KMg4As3 [I-4m2]
functional: ML-r2SCAN
bulk elastic modulus: 37.8 GPa

Zn3Sn2Al [P63/mmc], (20-21) face
functional: ML-r2SCAN+rVV10
surface energy per unit area: 0.71 J m-2

MnTi4O10 [I41/a]
functional: ML-r2SCAN
enthalpy of formation: -3.02 eV/atom

Y4Pd3Au [Pmm2]
functional: ML-r2SCAN
rigidity modulus: 26.1 GPa

Ca2Sc2O5 [P21/c]
functional: ML-r2SCAN
high-frequency dielectric constant ε∞: 3.88

Fe–W–Nb glass (59 at.% Fe, 33 at.% W and 8 at.% Nb)
functional: ML-r2SCAN
remark: a learned potential made the glass; the modulus is about 15% above a fully relaxed glass's
E: 168 GPa

Ba2SrP3O9F3 [P21/c]
functional: ML-r2SCAN
estimated electronic band gap: 6.28 eV

Zr15C3S2N11 [P-3m1], neutral missing S atom (v_S), S-rich
functional: ML-r2SCAN
energy of formation: 3.42 eV

LaYPd4 [F-43m]
functional: ML-r2SCAN
bulk elastic modulus: 120 GPa

AlMo3O8 [P-4m2]
functional: ML-r2SCAN+U
estimated electronic band gap: 1.49 eV

Y6CoRh [Pmc21], (102) face
functional: ML-r2SCAN
electron work function: 3.05 eV

β-Al0.5In0.25Ga1.25O3/β-AlGaO3 heterojunction, coherently strained to (001)-oriented β-Al0.25Ga1.75O3
functional: an ML model of a dielectric-dependent hybrid+SOC
remark: this method failed a lab check
valence band step from the second layer to the first layer: 0.19 eV

Os (10-11) [P63/mmc] covered by Pt (100) [Fm-3m]
functional: ML-r2SCAN+rVV10
remark: this method failed a lab check
ideal work of separation (W_sep): 5.89 J m-2

MoO3 (100) [Pnma] covered by ZnGeAs2 (100) [I-42d]
functional: ML-r2SCAN+rVV10
remark: this method failed a lab check
ideal work of separation (W_sep): 0.53 J m-2

ZrOs2 on β-Ga2O3(-201)
functional: ML-r2SCAN
areal energy density of the interface: -1.39 J m-2

La3Cu2Al9 [Immm]
functional: ML-r2SCAN
bulk elastic modulus: 77 GPa